Estimates, from a fitted model

compound | ML-estimated thermal conductivity κ [W/(m K)]
Re3Se4F is 1.4
EuSiS3 [#2] is 1.5
ZrNiTe is 7.0
Sb0.25V0.75Fe1.392Te3 is 1.2
FeSiGe6Cl10O10 is 2.1
K3Mg3BrO4 is 2.2
Ba1.98Ce0.001F1.02 is 11
MnSbS3 is 1.5
Rh4Se3 is 10
Sc0.92Yb0.08BO3 is 13
Ag3GeAs7 is 1.0
MgB1.97C0.03 is 100
P3S2 is 4.3
VOsBi is 7.6
CdBiSCl2 is 0.60
Ge2Pd is 25